A fitted model's guesses for possibly hypothetical materials

According to ML-r²SCAN+U, Fe3O21Os2VY6 (P-6m2) has a largest atomic moment of 3.8 μB.